Estimated by a model fitted to DFT

compound; method; remark; work of separation [J/m²]
R-3 Pd20Te7(11-20) on P-3m1 Nd2O3(0001); surrogate r2SCAN+rVV10; this method failed a lab check: work of separation; 1.1
P-3m1 BaMg2Bi2(0001)/P63/mmc MoTe2(0001) junction; surrogate r2SCAN+rVV10; -; 0.4
Fddd RuAl2(001) on Ibam SiS2(010); surrogate r2SCAN+rVV10; -; 0.5
Pmn21 Cu2ZnSiS4(010)/P-3m1 CaZn2As2(0001) junction; surrogate r2SCAN+rVV10; -; 0.5
Pm-3m RuAl(111)/Pnma PbBr2(001) junction; surrogate r2SCAN+rVV10; this method failed a lab check: work of separation; 1.4
R-3m Pt3Te4(0001) on Fm-3m Ag(100); surrogate r2SCAN+rVV10; -; 1.2
R-3m AgScO2(0001)/P63mc CdSe(10-10) junction; surrogate r2SCAN+rVV10; -; 1.3
R-3 MgPSe3(0001)/F-43m GaN(111)A junction; surrogate r2SCAN+rVV10; -; 1.2
Fm-3m ScS(100)/Fm-3m Cu(111) junction; surrogate r2SCAN+rVV10; -; 1.6
Fm-3m ThO2(111)/P-3m1 MgO2H2(0001) junction; surrogate r2SCAN+rVV10; -; 0.6
Pnma TiSi(001)/Fd-3m LiGa(111) junction; surrogate r2SCAN+rVV10; -; 1.5
P42/mnm ZnF2(110)/F-43m YNiSb(110) junction; surrogate r2SCAN+rVV10; -; 1.2